Approximate values from a learned model for known or invented materials (not first-principles results).

1. Y3Mn2Ru4 (space group P-1): ML-r2SCAN resistivity times mean free path along best axis 16 ×10⁻¹⁶ Ω m²
2. CeAuAl (space group Pnma): ML-r2SCAN resistivity times mean free path along best axis 18 ×10⁻¹⁶ Ω m²
3. SrCuSi3 (space group Cmmm): ML-r2SCAN resistivity times mean free path along best axis 14 ×10⁻¹⁶ Ω m²
4. Mg3Ta (space group Pnma): ML-r2SCAN resistivity times mean free path along best axis 18 ×10⁻¹⁶ Ω m²
5. NiIr9Mg2 (space group P4/mmm): ML-r2SCAN resistivity times mean free path along best axis 8 ×10⁻¹⁶ Ω m²
6. ScRu2Al5 (space group I4/mmm): ML-r2SCAN resistivity times mean free path along best axis 14 ×10⁻¹⁶ Ω m²
7. LuNiSn (space group Pnma): ML-r2SCAN resistivity times mean free path along best axis 12 ×10⁻¹⁶ Ω m²
8. Mg3Hf (space group P63/mmc): ML-r2SCAN resistivity times mean free path along best axis 15 ×10⁻¹⁶ Ω m²
9. SrPtPdGe2 (space group I-4m2): ML-r2SCAN resistivity times mean free path along best axis 11 ×10⁻¹⁶ Ω m²
10. LaGeAg2Al2 (space group P-3m1): ML-r2SCAN resistivity times mean free path along best axis 14 ×10⁻¹⁶ Ω m²
11. YInIr (space group Imma): ML-r2SCAN resistivity times mean free path along best axis 11 ×10⁻¹⁶ Ω m²
12. Mg2TaAl5 (space group I4/mmm): ML-r2SCAN resistivity times mean free path along best axis 13 ×10⁻¹⁶ Ω m²